Compound & Space group & Theory & Result \\
\hline
YNi2Al & P63/mmc & ML-r2SCAN & Drude plasma frequency 5.0 eV \\
intermetallic U$_{2}$Ru$_{5}$In & Pbam & ML-r2SCAN & Drude plasma frequency 2.7 eV \\
Y$_{3}$Zr$_{3}$AlBiAu$_{5}$ & Pnnm & ML-r2SCAN & Drude plasma frequency 2.3 eV \\
Y4Rh2Au & Cc & ML-r2SCAN & Drude plasma frequency 1.9 eV \\
intermetallic Nb$_{4}$Ga & Fmmm & ML-r2SCAN & Drude plasma frequency 4.6 eV \\
Sr$_{5}$SiSn$_{3}$Ru$_{2}$ & P3m1 & ML-r2SCAN & Drude plasma frequency 2.2 eV \\
HfTaNb7W7 & P-4m2 & ML-r2SCAN & Drude plasma frequency 6.5 eV \\
Y5AuTe4 & I4/m & ML-r2SCAN & Drude plasma frequency 1.6 eV \\
intermetallic Zr$_{3}$CoNi & C2/m & ML-r2SCAN & Drude plasma frequency 2.4 eV \\
Ca$_{2}$AgP$_{4}$RuRh$_{2}$ & I$\bar{4}$m2 & ML-r2SCAN & Drude plasma frequency 3.3 eV \\
intermetallic FeIr$_{3}$ & Imm2 & ML-r2SCAN & Drude plasma frequency 5.1 eV \\
intermetallic Cu$_{3}$Au$_{2}$Pt$_{8}$ & Cmmm & ML-r2SCAN & Drude plasma frequency 4.9 eV \\
Sc$_{2}$PdPt$_{3}$Ge$_{4}$ (scandium palladium platinum germanide) & P$\bar{4}$m2 & ML-r2SCAN & Drude plasma frequency 4.3 eV \\
intermetallic BaMg$_{5}$Rh & P$\bar{6}$2m & ML-r2SCAN & Drude plasma frequency 3.6 eV \\
Y$_{2}$Th$_{8}$Ti$_{6}$Co$_{4}$Sn & C222$_{1}$ & ML-r2SCAN & Drude plasma frequency 2.0 eV \\
NbIr8 & I4/mmm & ML-r2SCAN & Drude plasma frequency 6.0 eV \\
BaInAgZn & R3m & ML-r2SCAN & Drude plasma frequency 4.3 eV \\
TaSbAu$_{3}$Se$_{6}$S$_{2}$ & Pmm2 & ML-r2SCAN+rVV10 & Drude plasma frequency 2.1 eV \\
intermetallic BaCoAl$_{4}$Pt$_{2}$ & P4/mmm & ML-r2SCAN & Drude plasma frequency 4.0 eV \\
Ca$_{12}$Al$_{3}$V$_{3}$ZnNi & P2$_{1}$/c & ML-r2SCAN & Drude plasma frequency 1.4 eV \\
intermetallic ZrCuAuAl & P$\bar{6}$m2 & ML-r2SCAN & Drude plasma frequency 3.3 eV \\
P$_{3}$Cu$_{2}$Zn$_{4}$ & C2/m & ML-r2SCAN & Drude plasma frequency 3.1 eV \\
Sr$_{2}$Rh$_{2}$GeSi & P4mm & ML-r2SCAN & Drude plasma frequency 3.0 eV \\
Ba$_{5}$AsCl$_{5}$ & C2/m & ML-r2SCAN+rVV10 & Drude plasma frequency 2.7 eV \\
EuMg5 & P6/mmm & ML-r2SCAN & Drude plasma frequency 3.7 eV \\
Nb$_{36}$Ga$_{7}$N$_{22}$ (niobium gallium nitride) & P6/mmm & ML-r2SCAN & Drude plasma frequency 2.4 eV \\
LaBi$_{4}$Te$_{6}$ (lanthanum bismuth telluride) & Cmcm & ML-r2SCAN+rVV10 & Drude plasma frequency 3.0 eV \\
ZrInAg$_{4}$Pt$_{3}$Au$_{4}$ & I4/mmm & ML-r2SCAN & Drude plasma frequency 4.8 eV \\
Am$_{4}$TiO$_{4}$Se$_{4}$ & C2/m & ML-r2SCAN & Drude plasma frequency 0.9 eV \\
La$_{3}$Yb$_{7}$Gd$_{7}$SbSe$_{23}$ & Pc & ML-r2SCAN & r2SCAN plasma frequency 0.3 eV \\
Sc4Pd5In & P4/mmm & ML-r2SCAN & Drude plasma frequency 5.2 eV \\
Pb$_{2}$Y$_{2}$Ge$_{2}$O & I4/mmm & ML-r2SCAN & Drude plasma frequency 3.8 eV \\